# Learned estimates of DFT results for known or invented materials (not simulated directly)

ML-DFT (r2SCAN) predicts that Mo$_{4}$FeY$_{2}$ in Ibam, no. 72 has a direction-averaged coefficient of linear thermal expansion (CLTE) at 300 K of 7.1 ×10⁻⁶ K⁻¹.